Surrogate-model predictions

Q: What does ML-HSE06 give for Sn_i(+1) in SiGe [F-43m] (ordered zinc-blende)?
A: The migration barrier is 1.41 eV.